Estimated by a model fitted to DFT

| Formula | Functional | Remark | Work of separation [J/m²] |
|---|---|---|---|
| trigonal NiTe2(0001) on cubic Rh2P(111) | ML-r2SCAN+rVV10 | - | 1.79 |
| hexagonal Ti(10-11) on orthorhombic CsS(011) | ML-r2SCAN+rVV10 | this method failed a lab check: work of separation | 2.06 |
| orthorhombic SrZnO2(100) on trigonal AgScSe2(0001) | ML-r2SCAN+rVV10 | - | 1.03 |
| monoclinic TaSe3(10-1) on cubic GaN(111)B | ML-r2SCAN+rVV10 | this method failed a lab check: work of separation | 0.5 |
| tetragonal RuO2(101) on hexagonal CaIn2P2(0001) | ML-r2SCAN+rVV10 | this method failed a lab check: work of separation | 1.8 |
| hexagonal WC(10-10) on orthorhombic Mo2C(101) | ML-r2SCAN+rVV10 | - | 4.91 |
| orthorhombic Ga(100) on hexagonal VB2(10-11) | ML-r2SCAN+rVV10 | - | 2 |
| cubic Ir(100) on hexagonal Y5Si3(10-10) | ML-r2SCAN+rVV10 | - | 5.51 |
| rutile-type IrO2(101)/NiAl(110) interface | ML-r2SCAN+rVV10 | this method has passed no lab check, and failed one on pairs that react | 3.43 |
| hexagonal Re(10-10) on monoclinic GdTaO4(010) | ML-r2SCAN+rVV10 | this method failed a lab check: work of separation | 1.26 |
| orthorhombic YF3(101) on monoclinic YNbO4(010) | ML-r2SCAN+rVV10 | - | 0.89 |
| Pnnm CaBr2(100) on I4/mcm BaTe2(100) | ML-r2SCAN+rVV10 | - | 0.55 |
| TaN(10-10) [P-6m2] on rhombohedral Ba2NF(0001) | ML-r2SCAN+rVV10 | this method failed a lab check: work of separation | 0.98 |
| hexagonal Ti(10-10) on hexagonal Al5C3N(0001) | ML-r2SCAN+rVV10 | this method failed a lab check: work of separation | 2.75 |
| orthorhombic V3B4(110) on hexagonal Ru(10-10) | ML-r2SCAN+rVV10 | - | 5.24 |
| Pm-3m LaPd3(100) on Fm-3m Rh(111) | ML-r2SCAN+rVV10 | - | 3.64 |
| SiO2(100) (rutile type)/K(110) interface | ML-r2SCAN+rVV10 | this method failed a lab check: a work of adhesion's change between two substrates | 0.78 |
| R-3 BaSnF6(10-10) on Fm-3m NaH(100) | ML-r2SCAN+rVV10 | - | 0.37 |
| hexagonal GaN(10-10) on orthorhombic BiTaO4(110) | ML-r2SCAN+rVV10 | - | 1.47 |
| orthorhombic Cu3Sn(100) on orthorhombic V6Si5(010) | ML-r2SCAN+rVV10 | - | 2.72 |
| cubic ThP(100) on tetragonal SnO2(110) | ML-r2SCAN+rVV10 | this method failed a lab check: work of separation | 2.07 |
| cubic SmRh(110) on tetragonal ZrSiO4(110) | ML-r2SCAN+rVV10 | this method failed a lab check: work of separation | 1.68 |
| tetragonal ScPO4(110) on rhombohedral LiRhO2(10-14) | ML-r2SCAN+rVV10 | - | 0.98 |
| hexagonal Ti3AlC2(0001) on monoclinic GdTaO4(001) | ML-r2SCAN+rVV10 | this method failed a lab check: work of separation | 2.56 |